ML estimates for materials that may not exist.

[ML-r²SCAN] Y11Ca [P4/mmm, #123]: ω_p = 1.95 eV
[ML-r²SCAN] Zr6Si2P [P-62m, #189]: ω_p = 2.45 eV
[ML-r²SCAN] BaZr2Al3Ga6W [I4/mmm, #139]: ω_p = 3.52 eV
[ML-r²SCAN] CaInMg3 [Cmcm, #63]: ω_p = 4.68 eV
[ML-r²SCAN] LaAl2GaSi [I4/m]: ω_p = 3.95 eV
[ML-r²SCAN] Ca2InAu2Zn [Ibam]: ω_p = 4.36 eV
[ML-r²SCAN] SrIn6Ga2 [P4/mmm, #123]: ω_p = 5.91 eV
[ML-r²SCAN] SrRuGe3 [I4mm, #107]: ω_p = 4.01 eV